Estimates from a network trained on simulations for materials that may not exist.

compound  space group  case  method  ω at 50% κph accumulation [cm-1]
monoclinic GdZnAsO  C2/m  300 K  ML-DFT-r2SCAN  45.5
rhombohedral Cd2Si2Ag4Te7S  R-3m  300 K  ML-DFT-r2SCAN  18.4
tetragonal YHoN2  I-42d  300 K  ML-DFT-r2SCAN  67.6
orthorhombic Ac4TaAg13Ge4S19  Pmmn  300 K  ML-DFT-r2SCAN  22.3
triclinic Sr3Zr2GeO8  P-1  300 K  ML-DFT-r2SCAN  56.1
GaNiGe  F-43m  at 300 K  ML-DFT-r2SCAN  82.5
UAc2S7  P-1  at 300 K  ML-r2SCAN+rVV10  33.8
rhombohedral MgPt3(SeO4)6  R3  300 K  ML-DFT-r2SCAN  33.7
triclinic ZnRuSbO6  P1  300 K  ML-DFT-r2SCAN  69.2
orthorhombic Sr2HgSb2  Cmc2_1  300 K  ML-r2SCAN+rVV10  24.3
GdBiTe3  R-3  at 300 K  ML-DFT-r2SCAN  22.0
tetragonal Ba2CuO2Cl2  I4/mmm  300 K  ML-DFT-r2SCAN  55.7
SrBiGaTiO6  R3  at 300 K  ML-r2SCAN+U  49.4
orthorhombic NaEuAsS4  Ama2  300 K  ML-DFT-r2SCAN  28.3
Bi2W2O9  Pbcn  at 300 K  ML-DFT-r2SCAN  77.3
orthorhombic Cd3Mn2O7  Cmc2_1  300 K  ML-r2SCAN+U  48.5
monoclinic Ca2CdMoO6  P2_1/c  300 K  ML-DFT-r2SCAN  59.2
Na3Sr2C6O6N6F  P63/m  at 300 K  ML-DFT-r2SCAN  52.3
monoclinic SrAg2O4  P2_1/m  300 K  ML-r2SCAN+U  59.1
monoclinic SmSc3S6  P2_1/m  300 K  ML-DFT-r2SCAN  58.4
tetragonal Ca4SnS5  I4  300 K  ML-DFT-r2SCAN  68.8
stannite Ag2ZnSiS4  -  300 K  ML-DFT-r2SCAN  40.1
tetragonal Li5Tm4Si4O16F  I-4  300 K  ML-DFT-r2SCAN  52.8
Ba4Cu3O7  Cmmm  at 300 K  ML-r2SCAN+U  53.4
monoclinic BaNiPtO6  C2/m  300 K  ML-DFT-r2SCAN  68.9
cubic In7AlAs8  F-43m  300 K  ML-DFT-r2SCAN  33.6
rhombohedral MgMn2O3  R-3m  300 K  ML-DFT-r2SCAN  93
monoclinic HfTi2O6  Cm  300 K  ML-DFT-r2SCAN  66.1
monoclinic Cu2CdSiTe3S  Cm  300 K  ML-DFT-r2SCAN  27.3
trigonal Ni2Al2Se4S  P-3m1  300 K  ML-r2SCAN+rVV10  57.1
monoclinic ScGaO5  C2/m  300 K  ML-DFT-r2SCAN  77.3
monoclinic IrSiS  P2_1/c  300 K  ML-DFT-r2SCAN  67.2